tetragonal manganese tin selenide MnSn₄Se₅ (I4, No. 79) was studied in ML-r2SCAN shifted to the HSE06 gap, where its direct absorption at 589 nm equals 67.9 per μm.